amorphous Y61Ni31P4Li4 oxide by ML-r2SCAN+rVV10 (remark: a learned potential made the glass) -> formation energy -3.2 eV atom⁻¹
amorphous Si81Y13Al6 oxide by ML-r2SCAN+rVV10 (remark: a learned potential made the glass) -> formation energy -3.1 eV atom⁻¹
C78Si8Zr14 glass (ρ = 3.136 g/cm³) by ML-r2SCAN+rVV10 (remark: a learned potential made the glass) -> formation energy 0.4 eV atom⁻¹
Al0.5Si0.42P0.08O1.79 glass by ML-r2SCAN+rVV10 (remark: a learned potential made the glass) -> formation energy -3.0 eV atom⁻¹
amorphous Fe72B15Ga7Ti6 by ML-DFT-r2SCAN (remark: a learned potential made the glass) -> formation energy 0.0 eV atom⁻¹
amorphous W66Al26Zr8 oxynitride with 66% N by ML-r2SCAN+rVV10 (remark: a learned potential made the glass) -> formation energy -1.4 eV atom⁻¹
As48Ge32Te20 glass by ML-r2SCAN+rVV10 (remark: a learned potential made the glass) -> formation energy 0.1 eV atom⁻¹
As16B13S28Te43 glass by ML-r2SCAN+rVV10 (remark: a learned potential made the glass) -> formation energy -0.1 eV atom⁻¹